To the reader: each result here is what a machine-learned model estimates the named functional would give, not a calculation or measurement. Some random noise has been added.

In the surrogate HSE06 description of the first-neighbour pair formed by the As_N substitutional defect and the F_i defect in bulk hexagonal BN, the binding energy (drop in energy from two distant neutral defects to one neutral pair) is 1.2 eV.
For the defect-defect binding energy of a pair of adjacent defects in BeO comprising one Pd atom in an interstitial position and one Cd atom in place of a host Be atom (remark: all defects neutral), surrogate HSE06 yields 1.3 eV.
The capture energy (drop in energy on adding one neutral interstitial to the neutral cluster) that surrogate HSE06 assigns to the Se3V complex in germanium with the Cr_i defect attached is 1.8 eV.
As for Ag(001) on TiN(110) (rock salt structure) with Mg at an areal density of 4.0 nm^-2 between them (remark: this method has passed no lab check, and failed one on pairs that react), the relaxed film-substrate work of separation with surrogate r2SCAN+rVV10 comes out at 2.2 J/m².
Density functional theory with surrogate r2SCAN+rVV10 puts the impurity-modified work of separation for an interface holding H at 9.6 atoms per nm² between Be(0001) and Mo-ended rhombohedral MoB2-type MoB2(0001) (remark: this method has passed no lab check, and failed one on pairs that react) at 2.6 J/m2.
Here the binding energy for the 1NN complex of Bi substituting for Mo with substitutional Cr on the Te site in monolayer MoTe2 (remark: all defects neutral) is given by surrogate HSE06 as about 1.3 eV.
Next is a single N atom replacing Ge at the buried interface of HfSi2 (C49)-covered Ge(001) (remark: an idealized interface), where surrogate r2SCAN puts the interface segregation energy (referenced to the dopant inside the semiconductor, negative if the best interface site attracts it) at -3.29 eV.
Applied to the Mo_i defect and interstitial Sc on neighbouring sites in silicon, surrogate HSE06 gives the defect-pair binding energy (all species neutral, positive for attraction) as 1.5 eV.
Result for the interface between Pd(001) and delafossite-type PtCoO2(01-12) containing a sheet density of 4.3e14 Mn atoms per cm² (remark: this method has passed no lab check, and failed one on pairs that react), surrogate r2SCAN+rVV10 level, relaxed separation work: 2.36 J/m².
Using surrogate r2SCAN+rVV10, we find that the relaxed separation work (lower of the values for leaving the impurity on the film or on the substrate) for Na(110) bonded to ZrO2(210) (polar orthorhombic hafnia structure) with 1.3e15 atoms/cm² of Zr in between (remark: this method failed a lab check: a work of adhesion's change between two substrates) is 0.9 J/m2.
The surrogate r2SCAN number for the minimum segregation energy (interface minus semiconductor interior, at the most favourable site) of an interstitial Fe atom at the interface of Si(110) with an overlayer of Ir2Si (remark: an idealized interface) is -2.1 eV.
The surrogate HSE06 data give the pair binding strength (energy by which the neutral pair lies below its separate neutral constituents) for the Fe interstitial and the F-on-Si substitution side by side in Si as 2.6 eV.
For a system consisting of spinel-type MgGa2O4(001) covered first with S at 1.12 monolayer coverage and then with Au(001) (remark: this method failed a lab check: a work of adhesion's change between two substrates), the surrogate r2SCAN+rVV10 separation energy per unit area (after relaxation, impurity kept on the side that minimizes the energy) is 0.6 J/m².
The surrogate HSE06 value of the defect-defect binding energy for one Fe atom in an interstitial position directly beside interstitial Sc in BAs (remark: all defects neutral) is 1.41 eV.
